Estimated by a model fitted to DFT

A rhenium substitutional on hafnium complexed with a nickel substitutional on hafnium in ferroelectric orthorhombic HfO2 was studied in ML-estimated HSE06 (remark: shallow levels aren't counted), where its (6-/7-) charge transition level above the VBM equals 5.72 eV.
A hafnium vacancy complexed with a magnesium substitutional on zirconium in monoclinic ordered Hf0.5Zr0.5O2 (Pc) (modeled as an ordered alloy) was studied in estimated HSE06 (remark: shallow levels aren't counted), where its (4-/6-) charge transition level above the VBM equals 2.36 eV.
Te on O's site next to a vacancy of O in anatase TiO2 (I41/amd) was studied in ML-predicted HSE06 (remark: shallow levels aren't counted), where its (6+/4+) charge transition level above the VBM equals 1.47 eV.
Within estimated HSE06, Al on Sn's site next to Mg on Sn's site in rutile SnO2 (P42/mnm) (remark: shallow levels aren't counted) is found to have a (2-/3-) charge transition level below the CBM of 0.79 eV.
Within ML-HSE06, Al on Zn's site next to Nb on Zn's site in wurtzite ZnO (P63mc) (remark: shallow levels aren't counted) is found to have a (4+/3+) charge transition level above the VBM of 1.16 eV.
Interstitial vanadium diffusion in zinc-blende ZnS (F-43m) (q=0) was studied in ML-predicted HSE06, where its migration barrier equals 1.06 eV.
A titanium substitutional on boron complexed with a niobium substitutional on boron in cubic BAs (F-43m) was studied in estimated HSE06, where its pairing energy (isolated defects minus complex) for neutral defects equals 0.35 eV.
Within ML-predicted r2SCAN, interstitial iron (Fe_i) diffusion in α-quartz GeO2 (P3121) (q=0) is found to have a migration barrier of 0.39 eV.
Silicon-vacancy-assisted migration of silicon-site gallium in diamond-cubic Si (Fd-3m) (q=-2) was studied in surrogate r2SCAN, where its migration barrier equals 1.11 eV.
An oxygen self-interstitial complexed with an antimony substitutional on yttrium in cubic Y2O3 (Ia-3) was studied in estimated HSE06 (remark: shallow levels aren't counted), where its (2+/0) charge transition level above the VBM equals 1.46 eV.
A vanadium interstitial defect complexed with a substitutional arsenic atom in cubic C (Fd-3m) was studied in ML-HSE06 (remark: shallow levels aren't counted), where its (1+/0) charge transition level above the VBM equals 3.06 eV.
Within ML-predicted HSE06, a sodium substitutional on aluminum complexed with an arsenic substitutional on nitrogen in wurtzite AlN (P63mc) (remark: shallow levels aren't counted) is found to have a (0/1-) charge transition level below the CBM of 3.35 eV.
Within surrogate HSE06, a zinc substitutional on silicon complexed with a niobium substitutional on silicon in quartz (SiO2) (P3221) (remark: shallow levels aren't counted) is found to have a (1+/0) charge transition level above the VBM of 1.08 eV.
A fluorine interstitial defect complexed with an arsenic self-interstitial in CuAu-type In0.5Ga0.5As (modeled as an ordered alloy) was studied in ML-HSE06 (remark: shallow levels aren't counted), where its (1+/0) charge transition level above the VBM equals 0.32 eV.
A titanium substitutional on molybdenum complexed with a hafnium substitutional on molybdenum in 2H-MoS2 was studied in ML-estimated HSE06, where its pairing energy (isolated defects minus complex) for (Hf_Mo–Ti_Mo)× from Hf_Mo× + Ti_Mo× equals 0.17 eV.
Within ML-HSE06, As on Cd's site next to S on Te's site in zinc-blende CdTe (F-43m) is found to have a pairing energy (isolated defects minus complex) for (As_Cd–S_Te)• from As_Cd• + S_Te× of 0.34 eV.